Machine-learning estimates, not calculations

Within estimated r2SCAN, the 0 state of vacancy-assisted Se on O sites (with V_O) in ZrSiO4 [I41/amd] (zircon-type) is found to have a migration barrier of 3.83 eV.

Within ML-r2SCAN, mobile interstitial Ba with charge +2 in cubic BN is found to have an activation energy for migration of 2.32 eV.

Within ML-estimated HSE06, the H_i defect with one P atom in place of a host Mo atom as its nearest neighbour in 2H-MoS2 is found to have a binding energy of the complex formed via P_Mo(-1) + H_i(+1) → P_Mo–H_i(0) of 1.44 eV.

Within surrogate HSE06, a cadmium atom occupying a gallium site paired with zinc replacing a gallium atom in hexagonal GaN is found to have a binding energy (positive if they attract) (Cd_Ga(+1) + Zn_Ga(0) → Cd_Ga–Zn_Ga(+1)) of 0.43 eV.

Within ML-predicted r2SCAN, W_i with charge +2 in rutile GeO2 is found to have a rate-limiting migration barrier of 2.06 eV.

A single Se atom replacing O next to a single Te atom replacing O in α-quartz SiO2 was studied in ML-estimated HSE06, where its binding energy (attraction positive) for Se_O(+1) + Te_O(+1) → Se_O–Te_O(+2) equals 1.05 eV.

Ba on B's site next to Ta on B's site in cubic BAs was studied in surrogate HSE06, where its binding energy (attraction positive) for Ba_B(-1) + Ta_B(+1) → Ba_B–Ta_B(0) equals 0.74 eV.

Within ML-estimated r2SCAN, the interstitial Ru atom with charge 0 in Al2O3 [C2/m] (θ-phase) is found to have a diffusion barrier of 0.66 eV.

Migration of interstitial S in GaAs [F-43m] (zinc-blende, charge -2) was studied in ML-predicted HSE06, where its migration energy equals 1.09 eV.

W hopping via vacancies in GaSb [F-43m] (zinc-blende, on Ga's site, paired with a vacancy of Ga, charge +2) was studied in surrogate r2SCAN, where its kinetic barrier to long-range diffusion equals 1.92 eV.

The Ge_In-Na_In pair in bixbyite In2O3 was studied in estimated HSE06, where its binding energy associated with Ge_In(+1) + Na_In(0) → Ge_In–Na_In(+1) equals 0.58 eV.

Within ML-predicted r2SCAN, Pt interstitial, q = +2 in diamond is found to have a migration barrier of 4.23 eV.